Surrogate-model predictions

| Formula | Space group | System | Method | Remark | Result |
|---|---|---|---|---|---|
| ZrSiO4 | - | +1 state of mobile interstitial Lu, zircon-type | ML-HSE06 | - | energy barrier for diffusion (excluding formation) 0.32 eV |
| cubic CdTe | - | interstitial Li atom as a nearest neighbour of a single Hf atom replacing Cd | ML-HSE06 | - | binding energy of the complex formed via Hf_Cd(0) + Li_i(+1) → Hf_Cd–Li_i(+1) 0.14 eV |
| monoclinic ZrO2 | - | complex of an extra Mn atom between lattice sites and a single F interstitial at nearest-neighbour separation | ML-HSE06 | shallow levels aren't counted | +3/+2 level relative to the VBM 1.23 eV |
| Ir | Fm-3m | vanadium migration by the vacancy mechanism, fcc, on Ir's site, paired with a vacancy of Ir | estimated r2SCAN | - | migration barrier 2.29 eV |
| germanium | - | vacancy-mediated Hf_Ge (V_Ge partner) carrying total charge +2 | estimated r2SCAN | - | migration barrier 1.75 eV |
| 4H-SiC | - | I_C-C_i complex | surrogate HSE06 | - | binding energy for E_F pinned at the valence band's top -2.55 eV |
| β-Si3N4 | - | Hf_Si-Fe_i complex | ML-HSE06 | - | reaction energy gain for Hf_Si(0) + Fe_i(0) → Hf_Si–Fe_i(0) 0.62 eV |
| Mo | Im-3m | Zn_Mo–V_Mo pair, bcc | ML-predicted r2SCAN | - | migration enthalpy 1.52 eV |
| rock-salt MgO | - | As substituting for Mg next to Se at an O site | surrogate HSE06 | - | binding energy for E_F pinned at the valence band's top -1.01 eV |
| C | Fd-3m | vanadium (V, which isn't a vacancy) on C's site next to interstitial vanadium (V, which isn't a vacancy) | ML-predicted HSE06 hybrid DFT | - | complex binding energy (vanadium_C[−] + vanadium_i[0] → (vanadium_C-vanadium_i)[−], isolated defects minus complex) 2.56 eV |
| monoclinic HfO2 | - | Hf on O's site next to interstitial O | ML-estimated HSE06 | shallow levels aren't counted | -1/-2 transition level relative to the CBM (downward) 1.17 eV |
| alpha-Al2O3 | - | Cd_Al-F_i complex | ML-estimated HSE06 | shallow levels aren't counted | position of the +2/+1 level above the VBM 0.14 eV |
| wurtzite ZnO | P63mc | indium replacing a zinc atom beside germanium at a zinc site | ML-HSE06 | - | fixed-charge binding energy (q = +3) -0.9 eV |
| InGaZnO4 | P2/m | vacancy of Ga next to interstitial Na, an ordered alloy | ML-estimated HSE06 | - | Fermi-level-dependent binding energy at the conduction band's bottom 2.48 eV |
| β-Ga2O3 | C2/m, #12 | interstitial vanadium diffusion, charge state +2 | ML-predicted hybrid DFT (HSE06) | - | migration barrier 0.97 eV |
| wurtzite AlN | - | complex of Sn occupying one Al site and the Zr_Al substitutional defect at nearest-neighbour separation | ML-HSE06 | - | binding energy (positive if they attract) (Fermi level at mid-gap) -0.55 eV |